Estimates, from a fitted model

For each compound: ML-estimated elastic constant C44 [gigapascals]; ML-estimated tensile modulus [GPa]
Ru₃Bi₇ is 21.4 74
Er₀.₈Nd₀.₂ is 25.1 61
Pt₀.₉₇Ir₀.₀₃ is 81 168
Ag₀.₈Ir₀.₂ is 49.0 116
Hf0.9Ho0.1O1.909 [Fm-3m] is 69 249
NiPt₃ is 108 228
N₀.₈P₀.₂Ge₀.₉₁ is 63 158
VFe₃O₇ is 54 137
rhombohedral Li₀.₉₄Zn₀.₉₆Cu₀.₀₄O₂ [#166] is 36.0 101
HoNi₂B₂Au is 76 211
Lu2Mn4FeGe2 is 71 149
La2Fe17 is 64 152
tetragonal NiMg [#123] is 67 102
Cs₂NdAgCl₆ is 7.6 27.2
Ga0.8Ni6.32Ru0.132W0.748 is 125 236
Na4Al3V3W2O20 is 39.5 109
Eu₀.₉₁Ba₀.₀₉O is 49.6 128
K₃NaCr₁.₂Co₀.₈O₈ is 15.1 42.8
Zr₀.₉₂Ti₀.₀₈ is 33.8 96
Tb₂V₂O₇ is 83 222
Na₆ZnO₄ is 28.0 76
NBr is 3.60 11.1
Ce0.83Y0.17O1.75 is 59 198
hexagonal GdMn₃ [#194] is 50 118
Cs₀.₇K₀.₃CaF₃ is 21.7 66
Al₀.₈C₆.₂₉N₀.₀₃W₀.₈₈ is 78 277
cubic CrSnTe [#216] is 25.0 61
cubic MnBCu₂ [#225] is 100 170
CdGaFeO₄ is 68 157
cubic Ta₀.₀₉W₀.₉₁ [#229] is 148 394
YbY is 24.7 33.1
Cs₃K₂I₅Cl₈ is 3.86 12.2